Output of a DFT surrogate for materials that may not exist (not calculations)

Crystal & Space group & Method & Volume per atom [Å3/atom] \\
\hline
LaPtPO & P-1 & ML-r2SCAN+rVV10 & 18.1 \\